thallium arsenic selenide (Tl$_{3}$AsSe$_{3}$) (P2$_{1}$3, cubic) by ML-r2SCAN+rVV10 => estimated band gap 1.18 eV
Sr$_{3}$Mg$_{2}$Ge$_{21}$P$_{40}$ (C2/m, monoclinic), native Sr interstitial, at the allowed chemical potentials that minimize its formation energy by ML-r2SCAN+rVV10 with HSE06 band edges (remark: further charges may be stable) => ΔH$_{f}$ (E$_{F}$ = E$_{VBM}$ + E$_{g}$/2) 2.73 eV
amorphous Ge–Te–Se (17 at.% Ge, 31 at.% Te and 52 at.% Se) by ML-r2SCAN+rVV10 (remark: a learned potential made the glass) => E$_{form}$ -0.05 eV per atom
Sr$_{2}$PdAg intermetallic (P2$_{1}$/m, monoclinic) by ML-r2SCAN => K$_{0}$ 36.2 GPa
calcium bismuth tin oxide (CaBi$_{2}$SnO$_{6}$) (R3, rhombohedral) by ML-r2SCAN => effective hole mass 6.0 m_e
lanthanum silver tin selenide (LaAgSn$_{2}$Se$_{4}$) (P2/m, monoclinic) by ML-r2SCAN+rVV10 => CBM effective mass 0.35 m_e
amorphous Ti$_{0.61}$Y$_{0.24}$Ge$_{0.15}$O$_{x}$ by ML-r2SCAN+rVV10 (remark: a learned potential made the glass) => E-modulus 113 GPa
Ca$_{3}$Co$_{2}$Ga$_{9}$ intermetallic (Immm, orthorhombic) by ML-r2SCAN => E$_{f}$ -0.40 eV per atom
ordered Mg$_{0.75}$Hg$_{0.25}$O (Cmmm, orthorhombic), C replacing O by ML-HSE06 (remark: further charges may be stable) => (+/0) level relative to the valence band maximum 1.42 eV
Sn$_{4}$SF$_{6}$ (Cmc2$_{1}$, orthorhombic), F vacancy by ML-HSE06 (remark: further charges may be stable) => (+/0) level relative to the valence band maximum 2.08 eV
amorphous Si53Cr47 oxynitride with 40% N by ML-r2SCAN+rVV10 (remark: a learned potential made the glass) => ρ 3.57 g cm⁻³
amorphous Sr$_{0.47}$Ta$_{0.31}$Al$_{0.22}$O$_{x}$ by ML-r2SCAN (remark: a learned potential made the glass) => estimated E$_{g}$ including tail states 4.08 eV
Al2TiO5 (Pmmn) by ML-r2SCAN, quasi-harmonic to first order => mean linear thermal expansion coefficient at 300 K from r2SCAN 6.8 ×10⁻⁶ K⁻¹
YHfVSnO$_{8}$ (P3m1, trigonal) by ML-r2SCAN => α$_{V}$/3 at 300 K 5.2 ×10⁻⁶ K⁻¹
Sr$_{2}$ZnH$_{4}$F$_{2}$ (I4/mmm, tetragonal) by ML-r2SCAN, without spin-orbit coupling, over all directions => CBM effective mass 0.53 m_e
calcium scandium gallium oxide (Ca$_{2}$ScGaO) (P4/mmm, tetragonal), neutral Ca vacancy, in the calcium-rich limit by ML-r2SCAN => E$_{f}$ 1.74 eV